Estimated by a model fitted to DFT

Formula, Method, Work of separation (WoS) [J m⁻²]
cubic LuMg (100)/cubic Ta (100) interface, estimated r²SCAN+rVV10, 2.9